Approximate values from a learned model.

Rb$_{3}$TiH$_{5}$ (P4/mbm) by ML-DFT-r2SCAN (remark: without LO-TO splitting) => top optical phonon 1491 cm⁻¹